Machine-learning estimates, not calculations

When Pd₃S(001) (Cmcm) deposited on Ag₂O₃(110) (Fdd2) is calculated with surrogate r2SCAN+rVV10 (remark: this method failed a lab check: work of separation), the work of separation is 2.68 J m⁻².
We ran surrogate r2SCAN+rVV10 on Pbam Ru5Si3(110) on P63/mmc Be(0001) and found that its work of separation is 4.24 J m⁻².
We ran surrogate r2SCAN+rVV10 on P6/mmm AlB2(10-11) on Pnnm PtGe2(110) and found that its work of separation is 1.91 J m⁻².
We ran surrogate r2SCAN+rVV10 on P-3m1 SiTe2(0001) on Pm-3m Sc3InN(100) and found that its work of separation is 2.71 J m⁻².
We ran surrogate r2SCAN+rVV10 on VN(100) (Fm-3m) deposited on CaPdF₆(01-12) (R-3) (remark: this method failed a lab check: work of separation) and found that its work of separation is 2.82 J m⁻².
When Ir₄Si₅(001) (P2₁/m) deposited on BaNb₄O₆(001) (P4/mmm) is calculated with surrogate r2SCAN+rVV10, the work of separation is 1.74 J m⁻².
We ran surrogate r2SCAN+rVV10 on Zr₂Se(010) (Pnnm) deposited on KLaO₂(0001) (R-3m) (remark: this method failed a lab check: work of separation) and found that its work of separation is 0.45 J m⁻².
When TaB₂(0001) (P6/mmm) deposited on V(110) (Im-3m) is calculated with surrogate r2SCAN+rVV10, the work of separation is 6.35 J m⁻².
When R-3m PtCoO2(0001) on I-42m Cu2CdGeTe4(110) is calculated with surrogate r2SCAN+rVV10 (remark: this method failed a lab check: work of separation), the work of separation is 3.23 J m⁻².
When Rh(111) (Fm-3m) deposited on YNiBi(100) (F-43m) is calculated with surrogate r2SCAN+rVV10 (remark: this method failed a lab check: work of separation), the work of separation is 2.96 J m⁻².
We ran surrogate r2SCAN+rVV10 on P63/mmc Zr3Al3C5(0001) on Fm-3m LaH2(111) and found that its work of separation is 2.12 J m⁻².
We ran surrogate r2SCAN+rVV10 on NaAlF₄(010) (Cmcm) deposited on LaAlO₃(01-12) (R-3c) and found that its work of separation is 0.88 J m⁻².
We ran surrogate r2SCAN+rVV10 on Co₂MnGa(100) (Fm-3m) deposited on Mg₂SiO₄(101) (Pnma) (remark: this method failed a lab check: work of separation) and found that its work of separation is 1.52 J m⁻².
We ran surrogate r2SCAN+rVV10 on Ta₂C(01-11) (P-3m1) deposited on Pt₂Ge(11-21) (P-62m) and found that its work of separation is 3.8 J m⁻².
When V₂AlC(0001) (P6₃/mmc) deposited on IrGe(001) (Pnma) is calculated with surrogate r2SCAN+rVV10, the work of separation is 4.31 J m⁻².
We ran surrogate r2SCAN+rVV10 on Sn(110) (I4₁/amd) deposited on Gd₃BiO₃(001) (C2/m) (remark: this method failed a lab check: work of separation) and found that its work of separation is 0.83 J m⁻².
We ran surrogate r2SCAN+rVV10 on Hf₃AlN(021) (Cmcm) deposited on Pt₂Ge₃(201) (Pnma) and found that its work of separation is 3.46 J m⁻².
When BAs(111)B (F-43m) deposited on YOF(0001) (R-3m) is calculated with surrogate r2SCAN+rVV10, the work of separation is 0.71 J m⁻².
When Rh(111) (Fm-3m) deposited on YPt₂(111) (Fd-3m) is calculated with surrogate r2SCAN+rVV10, the work of separation is 4.3 J m⁻².
We ran surrogate r2SCAN+rVV10 on Fm-3m ScS(100) on P63/mcm Ta5N6(10-10) and found that its work of separation is 3.14 J m⁻².
We ran surrogate r2SCAN+rVV10 on CaS(100) (Fm-3m) deposited on Cu₂ZnGeTe₄(001) (I-4) and found that its work of separation is 0.53 J m⁻².
We ran surrogate r2SCAN+rVV10 on SrCaSi(001) (Pnma) deposited on BAs(110) (F-43m) and found that its work of separation is 1.06 J m⁻².
We ran surrogate r2SCAN+rVV10 on Mo₂GaC(10-10) (P6₃/mmc) deposited on Mo₃B₂(100) (P4/mbm) and found that its work of separation is 3.29 J m⁻².
We ran surrogate r2SCAN+rVV10 on P3121 IrGe4(0001) on P6/mmm MgB2(10-10) and found that its work of separation is 2.68 J m⁻².